Surrogate-model predictions

[estimated r²SCAN+rVV10] cubic DyH₂ (111)/cubic ScPdSb (110) stack (remark: this method failed a lab check: work of separation): interfacial work of separation = 1.74 J/m²
[estimated r²SCAN+rVV10] Pm-3n Nb3Ge(100) on P4/mmm FePt(100): interfacial work of separation = 4.48 J/m²